Surrogate-model predictions

| Formula | Case | Functional | Result |
|---|---|---|---|
| polar orthorhombic HfO2 | nearest-neighbour configuration of Ti at a site normally held by Hf and the Be-on-Hf substitution | estimated HSE06 | binding energy (attraction positive) for Be_Hf(0) + Ti_Hf(0) → Be_Hf–Ti_Hf(0) 0.55 eV |
| 4H-SiC | Nb_Si substitutional defect immediately neighbouring Sb at a site normally held by Si | estimated HSE06 | binding energy for all-neutral constituents 1.1 eV |
| β-Ga2O3 | indium in place of one gallium atom paired with tellurium on the oxygen site | surrogate HSE06 | charge-neutral pair binding energy -0.04 eV |
| wurtzite GaN | Ta at a site normally held by Ga adjacent to the Fe-on-Ga substitution | estimated HSE06 | binding energy for Fe_Ga(-1) + Ta_Ga(+1) → Fe_Ga–Ta_Ga(0) 0.92 eV |